Formula & Symmetry & Functional & Result \\
\hline
Pd2MnGaTe4 & #82 & ML-r2SCAN+rVV10 & largest magnetic moment from the spin density integrated over an atomic sphere 4.1 Bohr magnetons \\
DyY3S6 & #11 & ML-r2SCAN & strongest IR peak position 207 cm⁻¹ \\